Properties predicted by machine learning (not first-principles results):

With ML-r2SCAN on a learned potential's paths, we obtain for vacancy-mediated Zr self-diffusion in Ca1 O1 Zr1 (P4/nmm, no. 129) (path: the easiest) a migration energy of 1.88 eV.

With ML-r2SCAN+rVV10 with HSE06 band edges, we obtain for CaAgP (10-10) (P-62m) on a CaMg2Sb2 (10-11) (P-3m1) substrate a hole barrier from CaAgP into CaMg2Sb2 of 0.68 eV.